Surrogate-model predictions

formula; method; remark; result
Ti9Se2 (100) [Pbam]/SrO (100) [Fm-3m] interface; surrogate r²SCAN+rVV10; this method failed a lab check: work of separation; work of separation (WoS) 1.31 J/m^2
Ca2Nb2O7 (110) [Fd-3m]/BaZrO3 (110) [Pm-3m] interface; surrogate r²SCAN+rVV10; -; work of separation (WoS) 1.16 J/m^2
Nb3Al2C (100) [P4_132]/In (001) [I4/mmm] interface; surrogate r²SCAN+rVV10; -; work of separation (WoS) 2.42 J/m^2
CrB4 (101) [Pnnm]/ZrSe3 (001) [P2_1/m] interface; surrogate r²SCAN+rVV10; this method failed a lab check: work of separation; work of separation (WoS) 0.72 J/m^2
SrSn (001) [Cmcm]/Zr (10-11) [P6_3/mmc] interface; surrogate r²SCAN+rVV10; -; work of separation (WoS) 1.92 J/m^2
interface between Pt3Sn (111) and Sr-terminated SrSnO3 (010); surrogate r²SCAN+rVV10; this method failed a lab check: a work of adhesion's change between two substrates; interfacial cleavage energy 1.23 J/m^2
CdF2 (111) [Fm-3m]/ZnS (0001)B [P6_3mc] interface; surrogate r²SCAN+rVV10; -; work of separation (WoS) 1.08 J/m^2
F-43m InSb(100) on P21/c Ba3P14(010); surrogate r²SCAN+rVV10; -; work of separation (WoS) 0.7 J/m^2
Cu2HgSiSe4 (010) [Pmn2_1]/SnS (100) [Pnma] interface; surrogate r²SCAN+rVV10; -; work of separation (WoS) 0.31 J/m^2
KBr (100) [Fm-3m]/HfO2 (010) [Pbca] interface; surrogate r²SCAN+rVV10; -; work of separation (WoS) 0.56 J/m^2
TbVO4 (110) [I4_1/amd]/RuAs2 (010) [Pnnm] interface; surrogate r²SCAN+rVV10; -; work of separation (WoS) 0.95 J/m^2
VRh3 (110) [Pm-3m]/Nb2O5 (100) [C2/c] interface; surrogate r²SCAN+rVV10; this method failed a lab check: work of separation; work of separation (WoS) 2.29 J/m^2
WC (10-11) [P-6m2]/HgCdO2 (11-1) [C2/m] interface; surrogate r²SCAN+rVV10; this method failed a lab check: work of separation; work of separation (WoS) 2.92 J/m^2
Pnma PdSi(101) on Fm-3m Co(111); surrogate r²SCAN+rVV10; -; work of separation (WoS) 3.47 J/m^2
TmIn3 (111) [Pm-3m]/MnPt (101) [P4/mmm] interface; surrogate r²SCAN+rVV10; -; work of separation (WoS) 2.55 J/m^2
Fm-3m ScS(100) on P21/m Pt6Si5(001); surrogate r²SCAN+rVV10; -; work of separation (WoS) 2.04 J/m^2
interface between Tl (0001) and MoO2 (010); surrogate r²SCAN+rVV10; this method has passed no lab check, and failed one on pairs that react; interfacial cleavage energy 0.66 J/m^2
Fm-3m Co2MnGa(100) on I4/mcm Pt3Ge(101); surrogate r²SCAN+rVV10; -; work of separation (WoS) 4.16 J/m^2
Ti2C (111) [Fd-3m]/CoSi (111) [P2_13] interface; surrogate r²SCAN+rVV10; -; work of separation (WoS) 5.14 J/m^2
interface between Al3Sc (111) and OsO2 (110); surrogate r²SCAN+rVV10; this method has passed no lab check, and failed one on pairs that react; interfacial cleavage energy 3.47 J/m^2
Zr3AlN (010) [Cmcm]/CuS2 (110) [Pa-3] interface; surrogate r²SCAN+rVV10; -; work of separation (WoS) 5.35 J/m^2
F-43m ErAuSn(110) on Fm-3m BaO(100); surrogate r²SCAN+rVV10; -; work of separation (WoS) 1.06 J/m^2
Cmce Ga(111) on Im-3m Li(111); surrogate r²SCAN+rVV10; -; work of separation (WoS) 1.91 J/m^2
Im-3m Mo(111) on Pm-3m YAg(111); surrogate r²SCAN+rVV10; -; work of separation (WoS) 3.04 J/m^2
Mo3Ga (110) [Pm-3n]/PdGa (110) [P2_13] interface; surrogate r²SCAN+rVV10; -; work of separation (WoS) 4.62 J/m^2
SrPd2 (100) [Fd-3m]/Rh (100) [Fm-3m] interface; surrogate r²SCAN+rVV10; -; work of separation (WoS) 3.49 J/m^2
Na(110) on Mg-ended MgB2(0001) (aluminium diboride structure); surrogate r²SCAN+rVV10; this method has passed no lab check, and failed one on pairs that react; interfacial cleavage energy 0.8 J/m^2
SrNbO3 (101) [Pnma]/BN (100) [F-43m] interface; surrogate r²SCAN+rVV10; this method failed a lab check: work of separation; work of separation (WoS) 2.44 J/m^2
Pm-3m VTc(110) on P43212 ZnP2(001); surrogate r²SCAN+rVV10; this method failed a lab check: work of separation; work of separation (WoS) 2.28 J/m^2
ZnAs (100) [Pbca]/La2O3 (01-11) [P-3m1] interface; surrogate r²SCAN+rVV10; -; work of separation (WoS) 0.72 J/m^2
Ta4AlC3 (0001) [P6_3/mmc]/CoSn (10-10) [P6/mmm] interface; surrogate r²SCAN+rVV10; -; work of separation (WoS) 4.28 J/m^2
NbB (010) [Cmcm]/CaBr2 (110) [Pnnm] interface; surrogate r²SCAN+rVV10; this method failed a lab check: work of separation; work of separation (WoS) 0.7 J/m^2